All results below come from a machine-learned surrogate that estimates what the named method would give; none is a calculation or measurement. Some random noise has been added.

The predicted interface segregation energy (referenced to the dopant inside the semiconductor, negative if the best interface site attracts it) for zinc on the Si sublattice at an interface site in the Hf5Si3 (Mn5Si3 type)/Si(111) stack (remark: an idealized interface), using ML-r²SCAN, is -1.2 eV.
This section concerns one chromium atom in an interstitial position at the buried interface of Cr3Ge-covered SiGe(001) (remark: an idealized interface), whose interface segregation energy (lowest-energy interface site minus semiconductor bulk site) in ML-r²SCAN is -3.2 eV.
For a system consisting of TaB2 on SiGe(110) with a single platinum interstitial at the interface (remark: an idealized interface), the ML-r²SCAN dopant segregation energy is -2.4 eV.
For the segregation energy (best interface site versus semiconductor bulk, negative values favour pile-up) of an interstitial molybdenum atom at the junction of Hf5Ga3 and Si(001) (remark: an idealized interface), ML-r²SCAN yields about -3.2 eV.
In ML-r²SCAN, the dopant segregation energy associated with interstitial vanadium at the interface of W on Si(001) (remark: an idealized interface) is -2.2 eV.
Using ML-r²SCAN, we find that the segregation energy (dopant energy at the best interface site minus that inside the semiconductor) for the F_i defect at the plane of contact between PtGe and Si(111) (remark: an idealized interface) is -0.7 eV.
Checked the ML-r²SCAN segregation energy (energy change on moving the dopant from inside the semiconductor to its most stable interface site) for zinc at a site normally held by Si at the interface of Hf5Ge3 on Si(110) (remark: an idealized interface) and got -2.3 eV.
Using ML-r²SCAN, we find that the segregation energy per dopant atom for the Ni2Ge/Si(110) heterointerface hosting one hydrogen atom in an interstitial position (remark: an idealized interface) is -0.7 eV.
The table lists the ML-r²SCAN segregation energy (negative when the best interface site is more stable than a site inside the semiconductor) for chromium at an interstitial site at the plane of contact between Os and Si(110) (remark: an idealized interface) as -1.8 eV.
The entry for interstitial chromium in the interfacial region of Gd/SiGe(001) (remark: an idealized interface) records the ML-r²SCAN best-site segregation energy as -4.0 eV.
